Machine-learning estimates, not calculations

We ran ML-HSE06 on interstitial gallium beside beryllium substituting for gallium in wurtzite GaN in P63mc (remark: shallow levels aren't counted) and found that its +2/0 ionization level above the VBM is 2.94 eV.

We ran ML-estimated HSE06 on a Ge atom occupying a C site next to a Fe_i interstitial in C in Fd-3m and found that its energy released by the reaction Ge_C(0) + Fe_i(+2) → Ge_C–Fe_i(+2) is 0.37 eV.